Estimates from a network trained on simulations for known or invented materials:

* amorphous Sc0.7Lu0.3O0.91N0.39 on monolayer MoS2: ML-r²SCAN with hybrid band edges (remark: a learned potential made the glass; this method failed a lab check) electron barrier 2.48 eV
* amorphous silicon boron oxynitride (B/(Si+B) = 0.39, N/(N+O) = 0.5): ML-r²SCAN with HSE06's shift (remark: a learned potential made the glass; this method failed a lab check) estimated Tauc gap 5.02 eV
* Be13Si2P6 in I-43m: ML-HSEsol static dielectric constant 17.0
* amorphous Si64La25Ta11 oxide: ML-r2SCAN (remark: a learned potential made the glass) estimated gap with tail states 4.29 eV